Rough figures, taken from calculations and perturbed at random

wurtzite GaN (P63mc), zinc atom occupying a gallium site next to a Be_i interstitial | approximate HSE06 | binding energy (Fermi level at mid-gap) 1.67 eV
HfO2 (Pca21), substitutional Sc on the Hf site with Si occupying one Hf site as its nearest neighbour | approximate HSE06 | defect-pair binding energy for Sc_Hf(-1) + Si_Hf(-2) → Sc_Hf–Si_Hf(-3) -0.65 eV